Surrogate-model predictions

Compound & Symmetry & System & Method & Remark & Result \\
\hline
theta-alumina & C2/m, No. 12 & $\mathrm{Cl_{i}}$–$\mathrm{C_{O}}$ & ML-estimated HSE & shallow levels aren't counted & double acceptor level (−1/−2) above E$_v$ 5.37 eV \\
hafnium oxide (HfO$_2$) & Pca2$_1$, No. 29 & Fe diffusing interstitially, polar orthorhombic, neutral & ML-estimated HSE & - & migration barrier 1.54 eV \\
titanium dioxide (TiO$_2$) & P4$_2$/mnm, No. 136 & diffusion of O-site F via O vacancies, rutile, +1 charge state & ML-estimated HSE & - & migration barrier 1.84 eV \\
silicon carbide (SiC) & P6$_3$mc, No. 186 & Zr diffusing interstitially, 4H, +2 charge state & surrogate r²SCAN & - & migration barrier 2.33 eV \\
α-quartz SiO2 & P3221 & C on O's site next to interstitial C & ML-HSE & - & E$_{bind}$ for $\mathrm{C_{O}}^{0}$ + $\mathrm{C_{i}}^{0}$ -> ($\mathrm{C_{O}}$-$\mathrm{C_{i}}$)$^{0}$ (positive = bound) 4.28 eV \\
magnesium oxide (MgO) & - & vanadium interstitial neighboring F incorporated on the O sublattice & estimated HSE & shallow levels aren't counted & double donor level (+2/+1) above E$_v$ 4.93 eV \\
scandium oxide (Sc$_2$O$_3$) & Ia$\bar{3}$, No. 206 & S diffusing interstitially, bixbyite, -2 charge state & ML-predicted HSE & - & migration barrier 1.86 eV \\
baddeleyite (zirconia) & - & $\mathrm{Cu_{i}}$–$\mathrm{La_{Zr}}$ & ML-estimated HSE & - & E$_{bind}$ for $\mathrm{La_{Zr}}^{0}$ + $\mathrm{Cu_{i}}^{+2}$ -> ($\mathrm{La_{Zr}}$-$\mathrm{Cu_{i}}$)$^{+2}$ (positive = bound) 0.57 eV \\